Provenance: each value below was estimated by a machine-learned model emulating the named method, and none was calculated or measured. Some random noise has been added.

At the surrogate HSE06 level, the neutral-state binding energy for the 1NN complex of Mg occupying one W site with one Bi atom in place of a host W atom in monolayer WS2 is 1.28 eV.
The surrogate HSE06 prediction for the defect-defect binding energy of a single Na adatom in the first coordination shell of an extra Mn atom on the monolayer in monolayer WSe2 (remark: all defects neutral) is 2.1 eV.
With exchange and correlation described by surrogate HSE06, the neutral-pair binding energy for TiO2 (I41/amd) with B at a site normally held by Ti sitting right next to an interstitial Ta atom is 4.58 eV.
The binding energy (energy released when two neutral defects form a neutral pair) that surrogate HSE06 assigns to the Cl-on-C substitution immediately neighbouring an interstitial S atom in SiC (F-43m) is 2.54 eV.
Result for Sb occupying one P site and Sb on the P sublattice on neighbouring sites in InP (F-43m), surrogate HSE06 level, pairing energy (isolated neutral defects minus neutral pair, positive if bound): about 0.53 eV.
Modelling the S-on-O substitution immediately neighbouring the Te-on-O substitution in anatase TiO2 with surrogate HSE06, one finds that the complex binding energy (sum of the two neutral formation energies minus that of the neutral pair) is 0.9 eV.
Surrogate HSE06 | an interstitial Ni atom and a single Ga vacancy in adjacent positions in the InGaAs2 lattice | pair stabilization energy (energy saved by combining two neutral defects into a neutral complex) | about 2.9 eV
System: H on the Mo sublattice adjacent to an extra Nb atom on the monolayer in monolayer MoTe2; functional: surrogate HSE06; neutral binding energy (referenced to the two isolated neutral defects, positive if pairing is favoured): 4.52 eV.
The short answer is that the surrogate HSE06 neutral binding energy (referenced to the two isolated neutral defects, positive if pairing is favoured) for the 1NN complex of one Au atom in place of a host Sr atom with a vacant O site in tetragonal SrTiO3 is about 3.6 eV.
The surrogate HSE06 number for the defect-pair binding energy of the Se-on-P substitution next to interstitial Na in InP (remark: all defects neutral) is 0.1 eV.
Next is tetragonal SrTiO3 with a vacant Ti site sitting right next to substitutional Sc on the Ti site, where surrogate HSE06 puts the pair binding energy (neutral charge states, negative if unbound) at -1.35 eV.
Using surrogate HSE06, we find that the defect-defect binding energy for zinc-blende GaAs containing an empty Ga lattice site and an interstitial Fe atom as nearest neighbours (remark: all defects neutral) is 4.0 eV.
